Estimates for ideal, clean interfaces

formula  theory  remark  work of separation [J/m²]
bcc Ta(100) covered by hexagonal ZrB2(11-20)  estimated r²SCAN+rVV10  -  4.5
Im-3m Na(110) on Aea2 Si2CN4(100)  estimated r²SCAN+rVV10  this method failed a lab check: work of separation  1.13
Pt3Sn(111) on NbN(001) (rock salt structure)  estimated r²SCAN+rVV10  this method has passed no lab check, and failed one on pairs that react  2.41
half-Heusler LiZnP(110) covered by orthorhombic SrHfO3(010)  estimated r²SCAN+rVV10  -  1.09
hexagonal WSe2(0001) covered by tetragonal CuGaSe2(101)  estimated r²SCAN+rVV10  -  0.22
I4/mmm TiH2(101) on I-42m V3S(101)  estimated r²SCAN+rVV10  -  2.68
cubic BeSe(110) covered by Chevrel-phase Mo3Te4(10-11)  estimated r²SCAN+rVV10  this method failed a lab check: work of separation  0.29
cubic BaSnO3(100) covered by tetragonal PdS(001)  estimated r²SCAN+rVV10  -  1.24